# Machine-learning estimates for real and hypothetical materials

Calculations on tetragonal Sr₂Pt (space group I4/mmm) with ML-r2SCAN yield a plasmonic quality factor −ε1/ε2 at 633 nm of 0.72.

With ML-r2SCAN, we obtain for orthorhombic Ta₁₀PC₂N₃ (space group Pmm2) a plasmonic quality factor −ε1/ε2 at 633 nm of 0.00.

Calculations on cubic Ni₄SnSb₁₂ (space group Im3̄) with ML-r2SCAN+rVV10 yield a plasmonic quality factor −ε1/ε2 at 633 nm of 0.15.

With ML-r2SCAN, we obtain for orthorhombic Pd₄SrAu (space group Cmmm) a plasmonic quality factor −ε1/ε2 at 633 nm of 0.28.

With ML-r2SCAN+rVV10, we obtain for orthorhombic Zn₄GaCa₃ (space group Cmcm) a plasmonic quality factor −ε1/ε2 at 633 nm of 0.72.

With ML-r2SCAN, we obtain for CuSr4Ga (space group I4/mcm) a plasmonic quality factor −ε1/ε2 at 633 nm of 1.04.

Calculations on orthorhombic Np₂Pd₃Si₅ (space group Ibam) with ML-r2SCAN yield a plasmonic quality factor −ε1/ε2 at 633 nm of 0.01.

Calculations on trigonal Ca₂La₂Co₂Cu₃Ge₈Au₃ (space group P3m1) with ML-r2SCAN yield a plasmonic quality factor −ε1/ε2 at 633 nm of 0.06.

Calculations on orthorhombic TiNb₂Ir₃ (space group Cmmm) with ML-r2SCAN yield a plasmonic quality factor −ε1/ε2 at 633 nm of 0.00.

With ML-r2SCAN, we obtain for orthorhombic Ca₃La₄ScIn₄Ni₄ (space group Amm2) a plasmonic quality factor −ε1/ε2 at 633 nm of 0.12.

Calculations on rhombohedral Ca₅Mg₆Al₁₅Sb₄ (space group R3) with ML-r2SCAN yield a plasmonic quality factor −ε1/ε2 at 633 nm of 0.20.

With ML-r2SCAN, we obtain for LaPd8 (space group I4/mmm) a plasmonic quality factor −ε1/ε2 at 633 nm of 0.26.

Calculations on Li3NiIr5Zn (space group Cm) with ML-r2SCAN yield a plasmonic quality factor −ε1/ε2 at 633 nm of 0.20.

Calculations on orthorhombic YMg₅Sc₂ (space group Immm) with ML-r2SCAN yield a plasmonic quality factor −ε1/ε2 at 633 nm of 0.39.

With ML-r2SCAN, we obtain for orthorhombic Y₃Au₇Cu₄ (space group Immm) a plasmonic quality factor −ε1/ε2 at 633 nm of 0.67.

With ML-r2SCAN, we obtain for CaCr3Au2 (space group C2/m) a plasmonic quality factor −ε1/ε2 at 633 nm of 0.11.

Calculations on Ni3Sb2Te2 (space group C2/m) with ML-r2SCAN yield a plasmonic quality factor −ε1/ε2 at 633 nm of 0.46.

With ML-r2SCAN, we obtain for Al2SnFe3 (space group P63/mmc) a plasmonic quality factor −ε1/ε2 at 633 nm of 0.05.

Calculations on Au4Cu2GeBi (space group I4/mmm) with ML-r2SCAN yield a plasmonic quality factor −ε1/ε2 at 633 nm of 0.58.

With ML-r2SCAN, we obtain for monoclinic HfZr₂C₂ (space group C2/c) a plasmonic quality factor −ε1/ε2 at 633 nm of 0.00.

Calculations on orthorhombic Nb₆Mo₅Pd (space group Immm) with ML-r2SCAN yield a plasmonic quality factor −ε1/ε2 at 633 nm of 0.25.

Calculations on tetragonal NiIr₄Sn₅ (space group P4/mmm) with ML-r2SCAN yield a plasmonic quality factor −ε1/ε2 at 633 nm of 0.15.

Calculations on orthorhombic Hf₂TiRh₂In₃ (space group Amm2) with ML-r2SCAN yield a plasmonic quality factor −ε1/ε2 at 633 nm of 0.07.

Calculations on monoclinic Mg₆Zr₄Fe₉Ag₃ (space group C2/m) with ML-r2SCAN yield a plasmonic quality factor −ε1/ε2 at 633 nm of 0.16.